Ag2CeP2 [P-3m1] (at 300 K) was studied in ML-DFT (r2SCAN), where its isotopically pure lattice thermal conductivity equals 3.08 W m-1 K-1.
a ZnO(10-10)/AlTaO4(010) stack was studied in ML-r2SCAN+rVV10 with HSE06 band edges, where its Ev(ZnO) - Ev(AlTaO4) equals 0.69 eV.
RbSiAsTe [Pc, monoclinic] was studied in ML-DFT (r2SCAN), where its bulk modulus equals 17.4 GPa.
Within ML-DFT (r2SCAN), LiZn6AlO8 [Cm, monoclinic] (absolute temperature 300 K) is found to have an isotopically pure lattice thermal conductivity of 20.9 W m-1 K-1.
Mg9Si4Ag3Pd16 [C2/c, monoclinic] was studied in ML-DFT (r2SCAN), where its formation energy from the elements equals -0.61 eV/atom.
TiCrIrAl [F-43m, cubic] was studied in ML-DFT (r2SCAN), where its bulk modulus equals 186 GPa.
Within ML-r2SCAN+rVV10 with HSE06 band edges, the Zr(0001)/NaCl(110) interface is found to have an electron injection barrier of 1.42 eV.
Zr2ZnIn3 [I-4m2, tetragonal] was studied in ML-r2SCAN+rVV10, where its estimated bandgap energy equals 0.00 eV.
amorphous Pb46Sn26Ta19Ga9 oxide was studied in ML-r2SCAN+rVV10 (remark: a learned potential made the glass), where its Young's modulus E equals 54 GPa.
Within ML-r2SCAN+rVV10, melt-quenched amorphous WO3-ZrO2-SiO2 (molar ratio 62:25:13) (remark: a learned potential made the glass) is found to have a formation energy of -2.60 eV/atom.
amorphous Si72Ti25Ta3 oxide was studied in ML-DFT (r2SCAN) (remark: a learned potential made the glass), where its formation energy equals -2.94 eV/atom.
melt-quenched amorphous WO3-Al2O3-ZnO (molar ratio 75.4:14.3:10.3) was studied in ML-r2SCAN+rVV10 (remark: a learned potential made the glass), where its Young's modulus E equals 43.8 GPa.